Zr3SiO8 (space group No. 121), Nb dopant on a Zr site, Δμ at the growth limit of lowest defect ΔH_f
functional: ML-r2SCAN with HSE06 band edges
remark: further charges may be stable
formation energy with Fermi level at valence band top (charge 0): 0.92 eV

Mg3CdTe4 (space group P-4m2), interstitial H, in the growth that favours it most
functional: ML-r2SCAN+rVV10 with HSE06 band edges
remark: further charges may be stable
formation energy with Fermi level at valence band top (charge 0): 2.54 eV

Ba2MgBi2 (space group No. 36), Ba antisite on the Mg site, Δμ at the growth limit of lowest defect ΔH_f
functional: ML-r2SCAN+rVV10 with HSE06 band edges
remark: further charges may be stable
formation energy with Fermi level at valence band top (charge 0): 1.04 eV

GaAlSb2 (space group No. 115), H interstitial, Δμ at the growth limit of lowest defect ΔH_f
functional: ML-r2SCAN+rVV10 with HSE06 band edges
remark: further charges may be stable
formation energy with Fermi level at valence band top (charge 0): 2.22 eV

Be5Te3Se2 (space group No. 119), F dopant on a Te site, Δμ at the growth limit of lowest defect ΔH_f
functional: ML-r2SCAN with HSE06 band edges
remark: further charges may be stable
formation energy with Fermi level at valence band top (charge 0): 3.02 eV

HfS2 (space group P-3m1), Nb on Hf's site, in the growth that favours it most
functional: ML-r2SCAN+rVV10 with HSE06 band edges
remark: further charges may be stable
formation energy with Fermi level at valence band top (charge 0): 0.80 eV

YBS3O12 (space group C2/c), Si on B's site, in the growth that favours it most
functional: ML-r2SCAN with HSE06 band edges
remark: further charges may be stable
formation energy with Fermi level at valence band top (charge 0): 3.21 eV

Hf3Ni4Bi4 (space group I-42m), C on Bi's site, in the growth that favours it most
functional: ML-r2SCAN with HSE06 band edges
remark: further charges may be stable
formation energy with Fermi level at valence band top (charge 0): 5.79 eV

Ba2InNbO6 (space group Fm-3m), K on Ba's site, in the growth that favours it most
functional: ML-r2SCAN with HSE06 band edges
remark: further charges may be stable
formation energy with Fermi level at valence band top (charge 0): 1.46 eV

Dy2TiS5 (space group No. 62), Br dopant on a S site, Δμ at the growth limit of lowest defect ΔH_f
functional: ML-r2SCAN with HSE06 band edges
remark: further charges may be stable
formation energy with Fermi level at valence band top (charge 0): 0.82 eV

Cs2CaZrTe4 (space group P2/m), Te vacancy, in the growth that favours it most
functional: ML-r2SCAN with HSE06 band edges
remark: further charges may be stable
formation energy with Fermi level at valence band top (charge 0): 1.08 eV

Ba2CaSe3 (space group P-3m1), Ca on Ba's site, in the growth that favours it most
functional: ML-r2SCAN+rVV10 with HSE06 band edges
remark: further charges may be stable
formation energy with Fermi level at valence band top (charge 0): 0.07 eV